Surrogate-model predictions

At the ML-HSE06 level, a titanium–chromium defect pair (Ti<sub>C</sub>–Cr<sub>i</sub>) in C [Fd-3m] (remark: shallow levels aren't counted) shows a (+/0) defect level above the top of the valence band of 3.17 eV. According to ML-estimated HSE06, Mg on Sn's site next to Si on O's site in rutile SnO2 [P42/mnm] (remark: shallow levels aren't counted) has a (4+/2+) defect level above the top of the valence band of 1.54 eV. According to ML-predicted HSE06, Ba on Al's site next to Be on Al's site in α-Al2O3 [R-3c] has a binding energy (energy released on pairing) for (Ba<sub>Al</sub>–Be<sub>Al</sub>)<sup>2-</sup> formed from Ba<sub>Al</sub><sup>-</sup> + Be<sub>Al</sub><sup>-</sup> of 0.08 eV. According to surrogate HSE06, a magnesium–niobium defect pair (Mg<sub>Si</sub>–Nb<sub>Si</sub>) in α-quartz SiO<sub>2</sub> (remark: shallow levels aren't counted) has a (−/2−) defect level above the top of the valence band of 6.7 eV.